| crystal | symmetry | case | method | result |
|---|---|---|---|---|
| (102)-oriented Ni1 Rh2 Sc1 surface | #123 | - | ML-r²SCAN | adsorption energy of H2O by r2SCAN -0.89 eV |
| Mn7Cu2Ga3 | Immm | (011) surface | ML-RPBE | adsorption energy of N by RPBE -0.83 eV |
| (110)-oriented Hf8 N1 surface | #136 | - | ML-r²SCAN | adsorption energy of F by r2SCAN -3.02 eV |
| Er2AlGe2 | C2/c | (20-1) surface | ML-RPBE | adsorption energy of H by RPBE -0.32 eV |
| (5-4-13)-oriented Mo3 S1 Te3 surface | #148 | - | an ML model of the study of adsorption in HSE06+D4 (starting from r2SCAN's structures) | adsorption energy of H by HSE06+D4 0.08 eV |
| (012)-oriented La1 Se6 Y3 surface | #11 | - | ML-r²SCAN | adsorption energy of O by r2SCAN 0.30 eV |
| Ta8CoRuC2N2 | P1 | (12-2) surface | ML-r²SCAN | adsorption energy of CO by r2SCAN -2.84 eV |
| (10-10)-oriented Ga10 Sn3 surface | #176 | - | an ML model of the study of adsorption in HSE06 (starting from r2SCAN's structures) | adsorption energy of O by HSE06 0.26 eV |
| Hf3Al2C | P4132 | (110) surface | ML-r²SCAN | adsorption energy of N by r2SCAN -2.71 eV |
| (0001)-oriented Si2 Y1 surface | #166 | - | an ML model of the study of adsorption in HSE06 (starting from r2SCAN's structures) | adsorption energy of N by HSE06 -0.59 eV |
| (102)-oriented As2 Mo1 Ti1 surface | #26 | - | ML-RPBE | adsorption energy of H by RPBE -0.71 eV |
| CdCr4Se8 | F-43m | (111) surface | ML-r²SCAN | adsorption energy of N by r2SCAN 0.93 eV |